WInScO6 in No. 2
functional: ML-DFT-r2SCAN
predicted band gap: 3.23 eV

Cs8S4H7Se3F in No. 6
functional: ML-r²SCAN+rVV10
predicted band gap: 3.20 eV